Rough figures, taken from calculations and perturbed at random.

Evaluating the electron Schottky barrier for nickel(111) in contact with lithium chloride (001) with approximate r2SCAN+rVV10 with HSE06 band edges gives about 3.86 eV.
Question: For O in place of As at the interface of Al0.25Ga0.75As on GaAs(001) (1.56×10¹⁴ per cm²), what is the partitioning energy (bulk Al₀.₂₅Ga₀.₇₅As minus bulk GaAs) in approximate hybrid DFT (HSE06)? Answer: -0.43 eV.
The VBO (ZrNI relative to PbI₂) for 1L-lead iodide/1L-zirconium nitride iodide (remark: this method failed a lab check: barrier for holes), according to approximate r2SCAN+rVV10 with HSE06 band edges, is about 1.1 eV.
For a system consisting of a nearest-neighbor Ga_Si–B_Si pair in 4H-silicon carbide, the approximate hybrid DFT (HSE06) binding energy of the complex for neutral defects (isolated defects minus complex) is 0.16 eV.
Method: approximate PBE0; property: (+2/+1) charge transition level above the VBM; structure: Y on Al's site next to Zn on Al's site in alpha-Al2O3 (R-3c); value: about -0.01 eV.
Within approximate r2SCAN+rVV10 with HSE06 band edges, the CBO (BaTiO₃ relative to Cs₂O) for R3̄m cesium oxide (0001) with a R3m barium titanate (112̄0) overlayer comes to -2.17 eV.
The approximate hybrid DFT (HSE06) result for the (0/-1) charge transition level below the CBM of a nearest-neighbor Ti_Hf–Lu_Hf pair in m-hafnia is about 5.38 eV.
For a system consisting of titanium disilicide/aluminum antimonide (110) (remark: this method failed a lab check: a barrier's change between two contacts on one III–V crystal; this method failed a lab check: a barrier's change between two nitrides or other such compounds on Si or Ge), the approximate r2SCAN with HSE06 band edges hole Schottky barrier is 0.6 eV.
With the approximate DFT (r2SCAN) functional, the max. ETS over solute jumps for N migration by the vacancy mechanism in BeO (P63mc, wurtzite, on O's site, paired with a vacancy of O, charge -1) (remark: At the highest saddle the closed shell isn't the lowest electronic state) works out to about 5.21 eV.
The approximate hybrid DFT (HSE06) result for the dopant energy on the Ge sublattice deep inside Si₀.₇₅Ge₀.₂₅, relative to the primary interface site of the Si₀.₇₅Ge₀.₂₅/Si(110) heterojunction with N on an interfacial Ge or Si site (1.19×10¹⁴ cm⁻²) (remark: another sort of site lies lower; the alloy is an ordered stand-in) is about 0.0 eV.
In approximate HSE06 + spin-orbit coupling, the CBO (GaAs relative to Al₀.₆₂₅Ga₀.₃₇₅As₀.₈₇₅Sb₀.₁₂₅) associated with Al₀.₆₂₅Ga₀.₃₇₅As₀.₈₇₅Sb₀.₁₂₅/gallium arsenide, pseudomorphic on GaAs(001) is about -0.23 eV.
For a system consisting of a nearest-neighbor Cᵢ–Cᵢ pair in 4H-silicon carbide (P6₃mc), the approximate hybrid DFT (HSE06) binding energy of the complex for neutral defects (isolated defects minus complex) is about 5.6 eV.
Modelling a nearest-neighbor La_Hf–Ga_Hf pair in monoclinic ordered Hf₀.₅Zr₀.₅O₂ (Pc, alloy in an ordered configuration) (remark: the host may rearrange around Ga_Hf–La_Hf(+1); a lower state of Ga_Hf–La_Hf(+1) may be missing; the host may rearrange around La_Hf(+1)) with approximate DFT (r2SCAN), one finds that the binding energy of the complex for (Ga_Hf-La_Hf)• formed from Ga_Hf× + La_Hf• (isolated defects minus complex) is about 1.14 eV.
Our approximate DFT (r2SCAN) estimate of the ΔE relative to the closest pair (lowest found, q = -2, d = 3.78 Å) for a nearest-neighbor N_O–N_O pair in anatase titania (remark: a level of N_O–N_O may be missing) is about -0.1 eV.
The approximate HSE06 + spin-orbit coupling number for the change in n-type Schottky barrier height of the Sb_Si defect coordinated to 1 Co and 4 Si at site 2 in plane 2 of Si/a-Co₀.₅₀Si₀.₅₀ junction sample 1 is about -0.3 eV.
Approximate DFT (r2SCAN) puts the energy of segregation from the silicon interior to the interface for the Si₀.₅Ge₀.₅/Si(111) heterojunction with C on an interfacial Ge or Si site (0.65×10¹⁴ cm⁻²) (remark: the alloy is an ordered stand-in) at 0.02 eV.
Within approximate r2SCAN (VASP, relaxed), the segregation energy with respect to a bulk site for the a-Ti₀.₃₃Si₀.₆₇/Si interface (sample 2) with C in a cavity of the amorphous film (site 1, no adjacent atoms) comes to 0.44 eV.
